These calculated values have been blurred a little, so none is exact

Formula  Symmetry  System  Theory  Remark  Result
monoclinic HfO2  P21/c  W_Hf substitutional defect in the first coordination shell of C occupying one O site  approximate HSE06  C_O–W_Hf can rearrange into a lower defect  neutral binding energy 3.32 eV
4H-SiC  -  C-on-Si substitution next to the Ge_Si substitutional defect  approximate HSE06  -  binding energy (positive if they attract) (C_Si(0) + Ge_Si(0) → C_Si–Ge_Si(0)) 0.45 eV
monoclinic ZrO2  -  vacant O site beside Mg at a Zr site  approximate HSE06  -  binding energy for E_F pinned at the conduction band's bottom -0.21 eV